Estimates from a network trained on simulations for possibly hypothetical materials.

## TiTlS₂ (space group #166)
ML-DFT-r2SCAN results
reflectance (550 nm): 35.3 %

## NiSc₃Na₆N₄ (space group #12)
ML-DFT-r2SCAN results
states at Fermi level: 0.192 per eV per atom